## amorphous hafnium titanium oxynitride (Hf$_{0.57}$Ti$_{0.43}$O$_{1.825}$N$_{0.117}$)
ML-r²SCAN+rVV10 results
remark: a learned potential made the glass
ΔE$_{f}$: -3.43 eV atom⁻¹

## amorphous Hf$_{0.64}$Al$_{0.25}$Mg$_{0.11}$O$_{x}$
ML-r²SCAN+rVV10 results
remark: a learned potential made the glass
ΔE$_{f}$: -3.55 eV atom⁻¹

## amorphous Ag62Ga27Zn6B5 oxide
ML-r²SCAN+rVV10 results
remark: a learned potential made the glass
ΔE$_{f}$: -1.24 eV atom⁻¹

## amorphous Zr$_{0.91}$Ta$_{0.09}$O$_{x}$
ML-r²SCAN+rVV10 results
remark: a learned potential made the glass
ΔE$_{f}$: -3.61 eV atom⁻¹

## amorphous Hf79Si14Sc7 oxide
ML-r²SCAN+rVV10 results
remark: a learned potential made the glass
ΔE$_{f}$: -3.63 eV atom⁻¹

## amorphous Mn59Mo23Si18
ML-r2SCAN results
remark: a learned potential made the glass
ΔE$_{f}$: 0.06 eV atom⁻¹

## amorphous Ge$_{0.45}$Mg$_{0.27}$Bi$_{0.16}$Hf$_{0.12}$O$_{x}$
ML-r²SCAN+rVV10 results
remark: a learned potential made the glass
ΔE$_{f}$: -2.24 eV atom⁻¹

## amorphous In$_{0.86}$As$_{0.14}$
ML-r²SCAN+rVV10 results
remark: a learned potential made the glass
ΔE$_{f}$: -0.01 eV atom⁻¹

## amorphous Ba$_{0.46}$Pb$_{0.4}$Ge$_{0.14}$O$_{x}$
ML-r²SCAN+rVV10 results
remark: a learned potential made the glass
ΔE$_{f}$: -2.11 eV atom⁻¹

## amorphous P$_{0.43}$Sc$_{0.29}$Si$_{0.28}$O$_{x}$
ML-r²SCAN+rVV10 results
remark: a learned potential made the glass
ΔE$_{f}$: -2.95 eV atom⁻¹

## amorphous Ge$_{0.36}$Ga$_{0.32}$Te$_{0.32}$
ML-r²SCAN+rVV10 results
remark: a learned potential made the glass
ΔE$_{f}$: -0.07 eV atom⁻¹

## amorphous Co$_{0.53}$Ta$_{0.24}$Ni$_{0.23}$
ML-r2SCAN results
remark: a learned potential made the glass
ΔE$_{f}$: 0.01 eV atom⁻¹

## amorphous C59Si21P20
ML-r2SCAN results
remark: a learned potential made the glass
ΔE$_{f}$: 0.23 eV atom⁻¹

## amorphous B63Al27Ti5P5 oxide
ML-r²SCAN+rVV10 results
remark: a learned potential made the glass
ΔE$_{f}$: -2.73 eV atom⁻¹

## amorphous Zr$_{0.53}$Si$_{0.28}$Ta$_{0.19}$O$_{x}$
ML-r²SCAN+rVV10 results
remark: a learned potential made the glass
ΔE$_{f}$: -3.31 eV atom⁻¹

## amorphous Te$_{0.45}$Ta$_{0.28}$Nb$_{0.21}$Ti$_{0.06}$O$_{x}$
ML-r²SCAN+rVV10 results
remark: a learned potential made the glass
ΔE$_{f}$: -2.19 eV atom⁻¹

## amorphous Si$_{0.81}$Mg$_{0.15}$P$_{0.04}$O$_{x}$
ML-r²SCAN+rVV10 results
remark: a learned potential made the glass
ΔE$_{f}$: -2.93 eV atom⁻¹

## amorphous W62Ir35Zr3
ML-r2SCAN results
remark: a learned potential made the glass
ΔE$_{f}$: 0.10 eV atom⁻¹

## amorphous Al58Si42 oxynitride with 43% N
ML-r²SCAN+rVV10 results
remark: a learned potential made the glass
ΔE$_{f}$: -2.23 eV atom⁻¹

## amorphous Se$_{0.73}$Si$_{0.23}$Te$_{0.04}$
ML-r²SCAN+rVV10 results
remark: a learned potential made the glass
ΔE$_{f}$: -0.26 eV atom⁻¹

## amorphous Zn$_{0.7}$Y$_{0.16}$Ga$_{0.09}$In$_{0.05}$O$_{x}$
ML-r²SCAN+rVV10 results
remark: a learned potential made the glass
ΔE$_{f}$: -2.01 eV atom⁻¹

## amorphous Al$_{0.71}$Ga$_{0.16}$Ti$_{0.07}$Si$_{0.06}$O$_{x}$
ML-r²SCAN+rVV10 results
remark: a learned potential made the glass
ΔE$_{f}$: -3.03 eV atom⁻¹

## amorphous S$_{0.72}$Sb$_{0.15}$Ge$_{0.13}$
ML-r²SCAN+rVV10 results
remark: a learned potential made the glass
ΔE$_{f}$: -0.15 eV atom⁻¹

## amorphous Sn40In32Al28 oxide
ML-r²SCAN+rVV10 results
remark: a learned potential made the glass
ΔE$_{f}$: -2.13 eV atom⁻¹